## triclinic K3Ca2Gd2PuHfO11 (P1)
ML-DFT-r2SCAN results
high-frequency dielectric constant: 3.68

## SnS monolayer on a PdTe2 electrode
ML-r2SCAN+rVV10 results
energy per unit area to separate the interface into unrelaxed slabs: 0.39 J/m2

## a-SnO2–TeO2–In2O3–ZnO (75.6 mol% SnO2, 15.5 mol% TeO2, 3.6 mol% In2O3, 5.2 mol% ZnO)
ML-r2SCAN+rVV10 results
remark: a learned potential made the glass
density: 6.35 g/cm^3

## rhombohedral RbY2LuTl2O8 (R3m)
ML-DFT-HSE06 results
estimated VBM–CBM gap: 2.41 eV